Ba3Ti4 (I4/mmm); ML-DFT-r2SCAN; elastic constant C13: 11 GPa
Mn₂Y₁₂SeS₇ (P3m1, #156); ML-DFT-r2SCAN; reflectance at 633 nm: 44.7 %
TiI₄O₁₂ (P1̄, #2); ML-DFT-r2SCAN; effective LO phonon energy ħω_LO: 57.9 meV
Cu₄Ca₃Si₄ (Immm, #71); ML-DFT-r2SCAN; solar absorptivity of the opaque material: 44.4 %